To the reader: each result here is what a machine-learned model estimates the named functional would give, not a calculation or measurement. Some random noise has been added.

Based on ML-HSE06, the binding energy (positive if they attract) (between neutral defects) for a Re atom occupying a Si lattice site neighboring a Sn atom occupying a Si lattice site (ReSi–SnSi) in zinc blende Si$_{0.5}$Ge$_{0.5}$ (alloy with ordered site occupancy) is estimated at 0.39 eV.
The pairing energy (energy cost of separating the pair) for neutral defects for the complex formed by W at the Ge position and interstitial Ni in zinc-blende SiGe (alloy with ordered site occupancy), according to ML-HSE06, is 2.5 eV.
The ML-HSE06 value of the binding energy (positive means attraction) for neutral pair from neutral constituents for a C–Y defect pair (C<sub>i</sub>–Y<sub>Ge</sub>) in germanium is 2.5 eV.
The ML-HSE06 value of the binding energy (positive if they attract) (between neutral defects) for a C(Ge)-H(Ge) pair in Ge is 0.3 eV.
The table lists the ML-HSE06 Eb (positive means attraction) for neutral defects for a copper–manganese defect pair (Cu_i–Mn_i) in zinc-blende SiGe (alloy in an ordered configuration) as 0.6 eV.
The ML-HSE06 binding energy E<sub>b</sub> for neutral defects (positive if bound) for a pair made of a substitutional La atom and a substitutional Br atom in diamond cubic Si is about 3.38 eV.
